Estimates, from a fitted model

Columns: ML-estimated θ_D [K]; ML-estimated formation enthalpy [eV/atom]; ML-estimated volume per atom [Å³ per atom]; ML-estimated thermal conductivity κ [W/m·K]
Ta₀.₉Zr₀.₁: 248, -0.04, 18.63, 29.8
Sr₂Mn₂CoSn₂As₂: 229, -0.62, 21.9, 2.08
LaSbAsO: 250, -1.91, 22.7, 3.78
LaGa₀.₁Cr₀.₉S₃: 345, -1.69, 19.82, 1.28
Ti₃Al₀.₄Ga₀.₆: 457, -0.31, 16.65, 7.0
Hf₀.₀₃Ta₀.₉₇: 258, -0.03, 18.23, 43.7
Ba₂Ta₂TeO₁₀: 347, -2.81, 14.77, 1.83
BaCd₂Ru₂: 176, 0.04, 22.8, 4.30
ZrNi4Sn: 355, -0.44, 13.69, 8.4
Y₂Mo₃As₃: 346, -0.77, 18.64, 7.4
YCuGe3: 311, -0.49, 18.44, 19.4
PdCMo: 430, -0.02, 12.05, 19.6
TiMoGe: 450, -0.54, 15.58, 12.2
CeYTe: 198, -1.18, 30.8, 3.73
Mo₅Fe₀.₄P₂.₆ (I4/mcm, #140): 442, -0.47, 13.97, 9.7
PrNi₁.₉Pt₀.₁Ge₂: 314, -0.71, 16.85, 15.0
W₀.₉Fe₀.₁: 359, 0.04, 15.40, 28.5
Ti₃Ge: 375, -0.48, 16.29, 12.5
SrSi₃Rh (I4mm, #107): 361, -0.61, 18.06, 21.2
Rh6P6S: 403, -0.69, 14.23, 7.1
Na₂SrMg₁₆: 352, -0.02, 25.9, 37.4
Al₂TiS₅: 427, -1.38, 18.54, 1.73
Y3AgSnS7: 282, -1.64, 21.6, 1.03
Al₀.₅In₀.₅Ni₃: 383, -0.28, 12.19, 19.5